Machine-learning estimates, not calculations

{"formula": "Fm-3m Co(111)/Pnma SnS(100)", "xc": "ML-predicted r²SCAN+rVV10", "remark": "this method failed a lab check: work of separation", "ideal work of separation (W_sep) [J/m^2]": 1.65}
{"formula": "interface between Cr(110) and Ti5Si3(10−10) (Mn5Si3 type)", "xc": "ML-predicted r²SCAN+rVV10", "remark": "this method has passed no lab check, and failed one on pairs that react", "separation work [J/m^2]": 4.51}